Machine-learning estimates, not calculations

Compound; Symmetry; System; Method; Remark; Result
diamond; -; Ga_C substitutional defect and the Be-on-C substitution on neighbouring sites; surrogate HSE06; shallow levels aren't counted; transition level above valence band (+1/0) 0.38 eV
α-Al2O3; -; As substituting for Al and the Ti-on-Al substitution on neighbouring sites; surrogate HSE06; shallow levels aren't counted; (0/-2) level measured from the valence band maximum 5.88 eV
ZB InP; -; nearest-neighbour configuration of an extra Mn atom between lattice sites and the C interstitial; surrogate HSE06; shallow levels aren't counted; transition level above valence band (+1/0) 1 eV
polar orthorhombic HfO2; -; complex of aluminum in place of one hafnium atom and a vacant hafnium site; surrogate HSE06; shallow levels aren't counted; ε(-3/-5) referenced to the valence band edge 2.24 eV
4H-SiC; -; Ge_Si-Si_i complex; estimated HSE06; shallow levels aren't counted; energy of the +1/0 transition above the valence band top 2.26 eV
CaF2; Fm-3m; Hf-on-Ca substitution as a nearest neighbour of one Sr atom in place of a host Ca atom; surrogate HSE06; shallow levels aren't counted; ε(+1/0) − E_V 7.9 eV
rhombohedral LaAlO3; -; Mg_Al substitutional defect adjacent to the Sn-on-La substitution; ML-predicted HSE06; shallow levels aren't counted; position of the +2/+1 level above the VBM 0.21 eV
zinc-blende GaAs; -; first-neighbour pair formed by one Mn atom in place of a host Ga atom and the Al_Ga substitutional defect; ML-HSE06; shallow levels aren't counted; E(+1/0) − E_VBM 0.08 eV